ML-DFT (r2SCAN) predicts that CuMn2 (I4/mmm) has an imaginary part of the dielectric constant due to interband transitions at 5 eV of 7.47.
ML-DFT (r2SCAN) gives Pt2ZnPb2 (Cmcm, #63) an imaginary part of the dielectric constant due to interband transitions at 5 eV of 7.24.
ML-DFT (r2SCAN) predicts that As3NbRh4 (I4/mmm, #139) has an imaginary part of the dielectric constant due to interband transitions at 5 eV of 9.5.
ML-DFT (r2SCAN) predicts that Au2GeGa (P63/mmc, #194) has an imaginary part of the dielectric constant due to interband transitions at 5 eV of 4.59.
ML-DFT (r2SCAN) predicts that PdPtKAl (Pmmm, #47) has an imaginary part of the dielectric constant due to interband transitions at 5 eV of 3.10.
ML-DFT (r2SCAN) gives MgIn2Pd9 (Pmm2, #25) an imaginary part of the dielectric constant due to interband transitions at 5 eV of 5.38.
ML-DFT (r2SCAN) gives Sr2CeAu (P2/m, #10) an imaginary part of the dielectric constant due to interband transitions at 5 eV of 3.69.
ML-r²SCAN+rVV10 predicts that Sr4Ni3 (R-3m, #166) has an imaginary part of the dielectric constant due to interband transitions at 5 eV of 2.33.
ML-DFT (r2SCAN) predicts that Fe2PdSn3 (Cmmm) has an imaginary part of the dielectric constant due to interband transitions at 5 eV of 9.2.
ML-DFT (r2SCAN) gives MgGaSi2 (Cmcm, #63) an imaginary part of the dielectric constant due to interband transitions at 5 eV of 7.53.
ML-DFT (r2SCAN) gives Mg2Zn3Ga4Al (P-4m2, #115) an imaginary part of the dielectric constant due to interband transitions at 5 eV of 3.36.
ML-DFT (r2SCAN) gives Sr4Mg3In2 (C2/m, #12) an imaginary part of the dielectric constant due to interband transitions at 5 eV of 2.57.
ML-DFT (r2SCAN) gives Mn2RhAs (R3m, #160) an imaginary part of the dielectric constant due to interband transitions at 5 eV of 8.9.
ML-DFT (r2SCAN) predicts that Ti13Nb5Tc6Pt6 (Cm, #8) has an imaginary part of the dielectric constant due to interband transitions at 5 eV of 13.0.
ML-DFT (r2SCAN) gives La5Cu2Hf5 (C2/m) an imaginary part of the dielectric constant due to interband transitions at 5 eV of 6.11.
ML-DFT (r2SCAN) predicts that AlGa4AgRh18 (C2, #5) has an imaginary part of the dielectric constant due to interband transitions at 5 eV of 6.12.